# Properties predicted by machine learning for known or invented materials (not first-principles results)

With ML-r²SCAN with HSE06 band edges, we obtain for an IrSn/H-terminated diamond(111) Schottky contact (remark: this method failed a lab check) an electron barrier of 4.82 eV.
Calculations on InAs0.5P0.5/In0.5Ga0.5As0.1875P0.8125 on GaAs(001) with ML-HSE06 + SOC (remark: this method failed a lab check) yield an electron barrier from the first layer into the second of 0.44 eV.
With ML-r²SCAN with HSE06 band edges, we obtain for C_{O} in ZnAu₂O₄ in I4₁/a (remark: further charges may be stable) a transition level above valence band (0/-1) of 2.16 eV.
Calculations on the Hf(0001)/quartz-structured GeO₂(0001) interface with ML-r²SCAN+rVV10 with HSE06 band edges yield an electron barrier of 0.84 eV.
With ML-r²SCAN, we obtain for NaU₃O₅S₃ in P-62m a mean electron effective mass of 8.2 electron masses.
With ML-r²SCAN+rVV10, we obtain for CaHgTe2 in Pmmn a mean electron effective mass of 0.223 electron masses.
Calculations on ThH₈GaN in C2/c with ML-HSE yield a predicted band gap of 3.72 eV.
With an ML model of the study of adsorption in HSE06 (starting from r²SCAN's structures), we obtain for TlTi₂O₆(110) surface in P4₂/mnm an adsorption energy of H by HSE06 of -2.67 eV.
With ML-r²SCAN+rVV10, we obtain for one chromium and one niobium atom with their lattice sites swapped in CrNbTe₃ in P2₁/m (charge: 0) an energy to exchange two nearby atoms of 0.47 eV.
With ML-r²SCAN+rVV10 with HSE06 band edges, we obtain for Pmmn Cu3Al(100) on I4/mmm BaO2(110) (remark: this method failed a lab check) an electron barrier of 1.30 eV.
With ML-r²SCAN, we obtain for ErAu on AlN(10-10) an interface energy of 1.15 J/m².
With ML-r²SCAN, we obtain for v_{O}⁰ in scandium aluminate in P6₃cm (oxygen-rich environment) a formation energy of 6.72 eV.
With ML-r²SCAN+rVV10 with HSE06 band edges, we obtain for Pt(100) [Fm-3m] on CaO(100) [Fm-3m] (remark: this method failed a lab check) an electron barrier of 2.88 eV.
Calculations on Ti₃Mo/HfO₂, with 7 O/nm² at the interface with ML-r²SCAN (remark: a learned potential made the glass) yield a unrelaxed work of separation of 3.37 J/m².
Calculations on Ag₃CuS₂ in P1 (300 K) with ML-r²SCAN+rVV10 yield an isotopically pure lattice thermal conductivity of 0.47 W/(m K).
With ML-r²SCAN, we obtain for CeCo₂Si₂(110) surface in I4/mmm a work function of 3.70 eV.
Calculations on manganese disulfide(110) surface in Pnnm with ML-r²SCAN yield a work function of 5.71 eV.
With ML-r²SCAN, we obtain for amorphous B56Si39Mg5 oxide (remark: a learned potential made the glass) a static dielectric constant of 3.77.
Calculations on Sr0.5Pb0.5Sn0.75Hf0.25O3/La0.5Bi0.5In0.5Lu0.5O3 on GdScO3(001) with an ML model of a dielectric-dependent hybrid + SOC (remark: this method failed a lab check) yield an electron barrier from the first layer into the second of 0.22 eV.
With ML-r²SCAN, we obtain for AgHfVO₅ in C2/c (remark: without LO-TO splitting) a highest zone-center phonon frequency of 924 cm⁻¹.
With ML-HSE, we obtain for the (100) surface of YAgSnSe3 in Cmcm (from the bulk band edges) an ionization potential of 5.22 eV.
With ML-r²SCAN, we obtain for Hf20Ti4As3N21 in I-4m2 a shear modulus of 149 GPa.
With ML-r²SCAN, we obtain for the (001) surface of MgTiSi in P4/nmm a work function of 3.34 eV.
Calculations on zinc vacancy hopping in Ag₃Zn₂Ga₆ in R-3m (path: the easiest) with ML-r²SCAN on a learned potential's paths yield a migration barrier of 0.42 eV.
Calculations on a HfW₂/4H-SiC(0001) Schottky contact with ML-r²SCAN with HSE06 band edges (remark: this method failed a lab check) yield an electron barrier of 1.12 eV.
With ML-r²SCAN, we obtain for Tc₃Sn/SiO₂ (remark: a learned potential made the glass) a unrelaxed work of separation of 0.22 J/m².
With ML-r²SCAN+rVV10 with HSE06 band edges, we obtain for a RbO(011) [Immm]/LaOS(110) [Cmce] heterostructure a valence offset (film less substrate) of -0.41 eV.
With ML-r²SCAN, we obtain for HfN on Si(111), with segregated Ca an interface energy of 0.83 J/m².
With ML-r²SCAN with HSE06's shift, we obtain for amorphous silicon boron zirconium oxide (B/(Si+B+Zr) = 0.41, Zr/(Si+B+Zr) = 0.07) (remark: a learned potential made the glass; this method failed a lab check) a predicted Tauc gap of 6.40 eV.
Calculations on AgLi2In4Rh5F30 in P-3 with ML-r²SCAN yield a bulk modulus of 44.1 GPa.
With ML-r²SCAN, we obtain for W₂AlSb in Fm-3m a plasma frequency of 5.04 eV.
With ML-r²SCAN, we obtain for the (105) surface of Ni5AlPb2 in I4/mmm a surface energy of 0.71 J/m².